Provenance: each value below was estimated by a machine-learned model emulating the named method, and none was calculated or measured. Some random noise has been added.

Within the surrogate r2SCAN+rVV10 approximation, the interfacial work of separation (both surfaces relaxed, impurity retained by the one that binds it more strongly) for the Au(111)/rock salt-structured SrO(001) junction incorporating C at a dose of 3.8e14 cm^-2 (remark: this method failed a lab check: a work of adhesion's change between two substrates) takes the value 1.8 J m-2.
Modelling an interface holding 5.5 Ti atoms per square nanometre between K(110) and MnP-structured PtSi(210) (remark: this method has passed no lab check, and failed one on pairs that react) with surrogate r2SCAN+rVV10, one finds that the work of separation (relaxed separated slabs minus the joined interface, per unit area, with the impurity on its preferred side) is about 1.0 J m-2.
Estimated relaxed adhesion energy (work per area to split the interface, minimized over which surface keeps the impurity) for the Rh(001)/HfO2(101) (tetragonal zirconia type) stack with 7.4e14 atoms/cm² of S between the layers (remark: not checked against measurements) (surrogate r²SCAN): 0.2 J m-2.
In the surrogate r²SCAN description of the Sb(0001)/fluorite-structured SrF2(111) boundary decorated with 1.3e15 atoms/cm² of H (remark: not checked against measurements), the relaxed separation work is 0.0 J m-2.
The surrogate r²SCAN result for the impurity-modified work of separation of Ag(001)/Ti-terminated 211 MAX-structured Ti2SC(0001) with 8.8e14 atoms/cm² of H between film and substrate (remark: not checked against measurements) is about 1.51 J m-2.
What does surrogate r²SCAN give for the interfacial work of separation of a film of Cu(001) on Ti-terminated aluminium diboride-structured TiB2(0001) with S at an areal density of 12.6 nm^-2 at the interface (remark: not checked against measurements)? 1.6 J m-2.
